Output of a DFT surrogate for real and hypothetical materials

monolayer MoSi2N4 on AuAl2(111); ML-r²SCAN+rVV10; unrelaxed work of separation 0.30 J/m²
ML PbI2 supported on RhTe2; ML-r²SCAN+rVV10; unrelaxed work of separation 0.21 J/m²
monolayer WS2 on Rh(110); ML-r²SCAN+rVV10; unrelaxed work of separation 1.67 J/m²
ML ZrS2 supported on Re (0001); ML-r²SCAN+rVV10; unrelaxed work of separation 1.76 J/m²
ML PdS2 supported on Cu (100); ML-r²SCAN+rVV10; unrelaxed work of separation 1.33 J/m²
ML antimonene supported on Fe (100); ML-r²SCAN+rVV10; unrelaxed work of separation 2.68 J/m²
ML Bi2Se3 supported on Ga (010); ML-r²SCAN+rVV10; unrelaxed work of separation 1.00 J/m²
ML WSe2 supported on HfN (100); ML-r²SCAN+rVV10; unrelaxed work of separation 1.15 J/m²